Estimates, from a fitted model

Keep in mind that the ML-estimated lattice parameter of Nb4NiSe8 (P6_3/mmc, No. 194) is 5.432 angstroms. The ML-estimated a lattice parameter of GdSn4 (I4/mmm) is generally given as 4.882 Å. Cd4Be3Si3SO12 [P-43n] is characterized by an ML-estimated lattice constant of 7.02 Å. Recall: the ML-estimated lattice constant a of LaGa2Au2 (I4/mmm) is 0.3952 nm.